Predictions of a model fitted to DFT for materials that may not exist (not first-principles results):

## Na2Mo3Se3S in P-1
ML-hybrid DFT (HSE06) results
estimated E_g: 1.77 eV

## LiZn2Si4BN8 in Pmn2_1
ML-hybrid DFT (HSE06) results
estimated E_g: 5.52 eV